Surrogate-model predictions

With surrogate r²SCAN+rVV10, we obtain for Fm-3m BaF2(111) on P3121 Se(10-10) a work of separation of 0.23 J/m².
With surrogate r²SCAN+rVV10, we obtain for CoAl(111) deposited on Bi2Ti4O11(201) (remark: this method failed a lab check: work of separation) a work of separation of 1.91 J/m².